Learned estimates of DFT results for materials that may not exist.

Calculations on Ba2ZrVO6 (I4/mmm) with ML-hybrid DFT (HSE06) yield a double refraction of 0.052.
Calculations on monoclinic potassium lanthanum double tungstate (C2) with ML-r2SCAN, of the electrons alone, at long wavelengths yield a double refraction of 0.066.
Calculations on tetragonal Rb4CdAs5O15Cl (P4) with ML-DFT (r2SCAN) yield a double refraction of 0.020.
Calculations on monoclinic TiCd3P6C2O24 (C2/m) with ML-r2SCAN+U and HSE06 yield a double refraction of 0.065.
With ML-HSE06, of the electrons alone, at long wavelengths, we obtain for cubic CaPt (Fm-3m) a double refraction of 0.000.
Calculations on orthorhombic NdRhSe3 (Pnma) with ML-hybrid DFT (HSE06) yield a double refraction of 0.471.
With ML-hybrid DFT (HSE06), we obtain for SnAg2SiS3Se (P1) a double refraction of 0.244.
Calculations on AgZn2AlS4 (I-42m) with ML-r2SCAN and r2SCAN+rVV10 yield a double refraction of 0.026.
With ML-r2SCANh, of the electrons alone, at long wavelengths, we obtain for LaGeS3 (P21/c) a double refraction of 0.052.
With ML-hybrid DFT (HSE06), we obtain for monoclinic ordered CaSe0.25S0.75 (P2/c) a double refraction of 0.000.
Calculations on monoclinic Na3PS3 (C2/c) with ML-hybrid DFT (HSE06) yield a double refraction of 0.094.
With ML-hybrid DFT (HSE06), we obtain for monoclinic ordered Sr0.75Ca0.25YAgO3 (C2/c) a double refraction of 0.050.
Calculations on GdAlTeO6 (P-31c) with ML-hybrid DFT (HSE06) yield a double refraction of 0.045.
With ML-r2SCAN+U and HSE06, we obtain for CeCrF6 (Fm-3m) a double refraction of 0.002.
With ML-DFT (r2SCAN), we obtain for monoclinic Sr2In2O5 (C2/m) a double refraction of 0.074.
With ML-DFT (r2SCAN), we obtain for Sc5GaO9 (P-3m1) a double refraction of 0.029.
With ML-r2SCAN+U and HSE06, we obtain for SbO(PO4) (Cc) a double refraction of 0.044.
Calculations on Cs4CaSn3Se9 (R3) with ML-r2SCAN and r2SCAN+rVV10 yield a double refraction of 0.082.
Calculations on Rb2Be2P2Au2Se7S (P-1) with ML-hybrid DFT (HSE06) yield a double refraction of 0.274.
With ML-r2SCAN+U+rVV10 and HSE06, we obtain for tetragonal Rb3ZnCl5 (I4/mcm) a double refraction of 0.006.
With ML-hybrid DFT (HSE06), we obtain for tetragonal CaZn4Se5 (I-4m2) a double refraction of 0.021.
With ML-hybrid DFT (HSE06), we obtain for Sr3MgON2 (P4/mmm) a double refraction of 0.185.
Calculations on monoclinic LiCrP2Se6 (C2) with ML-r2SCAN and r2SCAN+rVV10 yield a double refraction of 0.764.
With ML-hybrid DFT (HSE06), we obtain for monoclinic Na5MnO2S (P2_1/m) a double refraction of 0.074.